# Surrogate-model predictions (not first-principles results)

| Crystal | Space group | System | Theory | Remark | Result |
|---|---|---|---|---|---|
| Fd-3m ZrW2(100) on R-3 ZnPdF6(01-12) | - | - | ML-r2SCAN+rVV10 | this method failed a lab check | work of separation 6.16 J/m² |
| ZnMg10Ge7 | Pa-3 | - | ML-r2SCAN meta-GGA | - | phonon-limited resistivity at 300 K 77 μΩ cm |
| Lu6Se2S | P21/c | (100) surface | ML-r2SCAN meta-GGA | - | work function 3.15 eV |
| ZnO(0001)/TiAl2 interface | - | - | ML-r2SCAN with HSE06 band edges | this method failed a lab check | electron barrier -0.80 eV |
| Al0.25Ga0.75As0.8125P0.1875/Al0.9375Ga0.0625As heterojunction on GaAs(110) | - | - | ML-HSE06 with spin–orbit coupling | this method failed a lab check | hole barrier from the first layer into the second 0.34 eV |
| Ga2CuLa3 | P4/mmm | - | ML-r2SCAN meta-GGA | - | formation energy -0.43 eV per atom |
| Tc in the Co matrix (T = 650 K) | - | - | ML-r2SCAN meta-GGA | - | free energy of segregation to grain boundaries -0.24 eV |
| V8Li8As7PO32F8 | P2_1 | - | ML-r2SCAN+U+rVV10 | - | bulk modulus 70 GPa |
| a-Co93Ta7 | - | - | ML-r2SCAN meta-GGA | a learned potential made the glass | formation energy 0.09 eV/atom |
| AuBiPd | P4/nmm | - | ML-HSE06 hybrid DFT | - | predicted band gap 0.00 eV |
| GaAs(110)/Bi2O2Se(101) interface | - | - | ML-r2SCAN+rVV10 | this method failed a lab check | work of separation 0.42 J/m² |
| cubic PbTiO3(100) grown on ε-GaSe(0001) | - | - | ML-r2SCAN+rVV10 with HSE06 band edges | - | valence offset (film less substrate) -0.54 eV |
| amorphous As68Ga21Sn11 oxide | - | - | ML-r2SCAN+rVV10 | a learned potential made the glass | formation energy -1.66 eV/atom |
| RaGeO3 | Pnma | (120) face | ML-r2SCAN meta-GGA | - | ionization energy 5.38 eV |
| Fe2In6MnF12 | P-6m2 | (10-12) face | ML-r2SCAN+rVV10 | - | ionization energy 4.14 eV |
| IrO2(100)/RuAl2(111) interface | - | - | ML-r2SCAN+rVV10 with HSE06 band edges | this method failed a lab check | electron barrier 0.98 eV |